Output of a DFT surrogate for possibly hypothetical materials:

With ML-r²SCAN, we obtain for the (2 0 1) surface of Ni3CuZn4 (#123) an adsorption energy of H by r2SCAN of -0.62 eV. With ML-r²SCAN, we obtain for PdTe (#194) (remark: without LO-TO splitting) a highest zone-center phonon of 168 cm-1. With an ML model of a learned potential, we obtain for amorphous aluminum silicon oxynitride (Al0.62Si0.38O1.188N0.335) a density of 2.79 g/cm³. Calculations on Mg12HgTe6Se7 (#155) with ML-r2SCAN+rVV10 yield a shear modulus of 16.9 GPa.